Surrogate-model predictions

compound  symmetry  case  theory  result
zinc blende gallium arsenide  No. 216  complex formed by an Al atom occupying a Ga lattice site and a Si atom occupying an As lattice site (Al_Ga–Si_As)  surrogate HSE  binding energy E_b (Al_Ga (q = 0) + Si_As (q = -1) + h⁺ ⇌ (Al_Ga–Si_As) (q = 0), positive means attraction) -0.09 eV
zircon-type hafnium silicate  -  complex formed by a Fe atom occupying a Si lattice site and a Ti atom occupying a Hf lattice site (Fe_Si–Ti_Hf)  ML-predicted HSE  binding energy E_b (neutral defects, positive means attraction) 0.38 eV
C  Fd-3m  Ag on C's site next to interstitial O  ML-predicted HSE  binding energy E_b (Ag_C (q = -1) + O_i (q = 0) ⇌ (Ag_C–O_i) (q = -1), positive means attraction) 3.1 eV
diamond-cubic germanium  -  complex formed by substitutional Al and a C interstitial (Al_Ge–C_i)  ML-HSE  binding energy E_b (Al_Ge (q = -1) + C_i (q = +1) ⇌ (Al_Ge–C_i) (q = 0), positive means attraction) 0.9 eV
c-indium oxide  -  complex formed by a Ca atom occupying an In lattice site and a Sn atom occupying an In lattice site (Ca_In–Sn_In)  ML-estimated HSE  binding energy E_b (neutral defects, positive means attraction) 2.46 eV
wurtzite gallium nitride  No. 186  complex formed by a Fe atom occupying a Ga lattice site and a Ta atom occupying a Ga lattice site (Fe_Ga–Ta_Ga)  surrogate HSE  binding energy E_b (neutral defects, positive means attraction) 1.15 eV
ordered Hf0.5Zr0.5O2  No. 7  complex formed by a Mg atom occupying a Hf lattice site and a H interstitial (Mg_Hf–H_i), chemically ordered alloy  estimated HSE  binding energy E_b (Mg_Hf (q = +1) + H_i (q = +1) ⇌ (Mg_Hf–H_i) (q = +2), positive means attraction) 0.37 eV
magnesium oxide (MgO)  No. 225  complex formed by a Mn atom occupying a Mg lattice site and a Mg vacancy (Mn_Mg–V_Mg)  ML-estimated HSE  binding energy E_b (Fermi energy at the conduction band edge, positive means attraction) -0.52 eV
ZB indium phosphide  -  complex formed by a N atom occupying a P lattice site and a Si atom occupying an In lattice site (N_P–Si_In)  ML-estimated HSE  binding energy E_b (neutral defects, positive means attraction) -0.09 eV
diamond cubic silicon  -  complex formed by a N interstitial and a vanadium interstitial  ML-estimated HSE  binding energy E_b (neutral defects, positive means attraction) 2.41 eV
4H-silicon carbide  -  complex formed by a Pt atom occupying a Si lattice site and a Se atom occupying a Si lattice site (Pt_Si–Se_Si)  estimated HSE  binding energy E_b (Pt_Si (q = -1) + Se_Si (q = 0) ⇌ (Pt_Si–Se_Si) (q = -1), positive means attraction) 1.29 eV
rutile TiO2  P42/mnm  Nb on Ti's site next to Zn on Ti's site  surrogate HSE  binding energy E_b (Nb_Ti (q = 0) + Zn_Ti (q = -2) ⇌ (Nb_Ti–Zn_Ti) (q = -2), positive means attraction) 0.1 eV